Machine-learning estimates, not calculations

Fm-3m Al(110) on P63/mcm Y5Si3(10-10) by surrogate r²SCAN+rVV10 → work of separation per unit area 2.18 J m⁻²
Pm-3n Nb3Pt(111) on P63/mmc Nb2AlC(0001) by surrogate r²SCAN+rVV10 → work of separation per unit area 4.4 J m⁻²
W(110) [Pm-3n]/hexagonal AlN(10-10) by surrogate r²SCAN+rVV10 (remark: this method failed a lab check: work of separation) → work of separation per unit area 2.78 J m⁻²
P4/nmm BiOBr(001) on Fm-3m PbSe(100) by surrogate r²SCAN+rVV10 → work of separation per unit area 0.29 J m⁻²
P6/mmm TiB2(0001) on Pmc21 AlInN2(100) [wurtzite (11-20)] by surrogate r²SCAN+rVV10 (remark: this method failed a lab check: work of separation) → work of separation per unit area 4.11 J m⁻²
Fm-3m Fe3Si(111) on Pm-3n Mo3Si(111) by surrogate r²SCAN+rVV10 → work of separation per unit area 5.62 J m⁻²
R-3c Ti2O3(11-20) on P21/c ZrO2(110) by surrogate r²SCAN+rVV10 (remark: this method failed a lab check: work of separation) → work of separation per unit area 1.66 J m⁻²
cubic YSe(100)/cubic ThRh$_3$(111) by surrogate r²SCAN+rVV10 → work of separation per unit area 2.25 J m⁻²
orthorhombic CrB$_4$(001)/orthorhombic AlInN$_2$(010) [wurtzite (10-10)] by surrogate r²SCAN+rVV10 (remark: this method failed a lab check: work of separation) → work of separation per unit area 2.43 J m⁻²
cubic NiAl(110)/orthorhombic Au$_2$O$_3$(110) by surrogate r²SCAN+rVV10 (remark: this method failed a lab check: work of separation) → work of separation per unit area 5.23 J m⁻²
cubic Mg$_3$NF$_3$(100)/cubic CoAl$_2$O$_4$(100) by surrogate r²SCAN+rVV10 → work of separation per unit area 1.84 J m⁻²
Fm-3m Pd(111) on Pm-3n V3Si(110) by surrogate r²SCAN+rVV10 → work of separation per unit area 5.12 J m⁻²
monoclinic Ni$_3$Sn$_4$(001)/orthorhombic Rb$_2$S$_3$(110) by surrogate r²SCAN+rVV10 (remark: this method failed a lab check: work of separation) → work of separation per unit area 0.6 J m⁻²
tetragonal In(110)/hexagonal GaN(0001)B by surrogate r²SCAN+rVV10 (remark: this method failed a lab check: work of separation) → work of separation per unit area 2.2 J m⁻²
Fm-3m Yb(100) on F-43m GaSb(110) by surrogate r²SCAN+rVV10 (remark: this method failed a lab check: work of separation) → work of separation per unit area 1.65 J m⁻²
tetragonal Nb$_{21}$S$_8$(110)/cubic Al(111) by surrogate r²SCAN+rVV10 → work of separation per unit area 3.72 J m⁻²
orthorhombic Nb$_5$B$_6$(010)/rhombohedral CdCl$_2$(0001) by surrogate r²SCAN+rVV10 (remark: this method failed a lab check: work of separation) → work of separation per unit area 1.3 J m⁻²
Pm-3m RuAl(110) on R-3m B6P(10-11) by surrogate r²SCAN+rVV10 (remark: this method failed a lab check: work of separation) → work of separation per unit area 4.51 J m⁻²
R-3m B(10-11) on P-3m1 CaMg2As2(0001) by surrogate r²SCAN+rVV10 → work of separation per unit area 1.61 J m⁻²
orthorhombic Fe$_3$Al$_2$Si$_4$(021)/trigonal Se(10-10) by surrogate r²SCAN+rVV10 (remark: this method failed a lab check: work of separation) → work of separation per unit area 1.89 J m⁻²
cubic TmAu(100)/hexagonal BaAg$_5$(11-21) by surrogate r²SCAN+rVV10 → work of separation per unit area 2.16 J m⁻²
cubic Pd$_3$Sn(111)/cubic ThSe(100) by surrogate r²SCAN+rVV10 → work of separation per unit area 2.22 J m⁻²
hexagonal Cd(0001)/orthorhombic Sr$_2$SnS$_4$(100) by surrogate r²SCAN+rVV10 (remark: this method failed a lab check: work of separation) → work of separation per unit area 0.49 J m⁻²
hexagonal LaCu$_2$(10-11)/TaN(11-20) [P-6m2] by surrogate r²SCAN+rVV10 → work of separation per unit area 3.01 J m⁻²
Au(001) on MgSiN2(100) (β-NaFeO2 structure) by surrogate r²SCAN+rVV10 (remark: this method failed its lab check) → interface separation energy 1.54 J m⁻²
corundum-type Al$_2$O$_3$(01−12)/Tl(0001) interface by surrogate r²SCAN+rVV10 (remark: this method failed a lab check: a work of adhesion's change between two substrates) → interface separation energy 0.5 J m⁻²
I-42d AgInS2(110) on P-3m1 SrMg2Sb2(0001) by surrogate r²SCAN+rVV10 → work of separation per unit area 0.9 J m⁻²
cubic Au(110)/cubic PbTiO$_3$(110) by surrogate r²SCAN+rVV10 (remark: this method failed a lab check: work of separation) → work of separation per unit area 0.83 J m⁻²
trigonal V$_6$C$_5$(0001)/cubic GeTe(100) by surrogate r²SCAN+rVV10 (remark: this method failed a lab check: work of separation) → work of separation per unit area 1.85 J m⁻²
Fm-3m HgF2(111) on Fm-3m HoN(100) by surrogate r²SCAN+rVV10 → work of separation per unit area 2.02 J m⁻²
tetragonal YSi$_2$(001)/cubic AuZn(111) by surrogate r²SCAN+rVV10 → work of separation per unit area 2.18 J m⁻²
trigonal Ti$_3$O(0001)/cubic ZrMo$_2$(111) by surrogate r²SCAN+rVV10 → work of separation per unit area 5.71 J m⁻²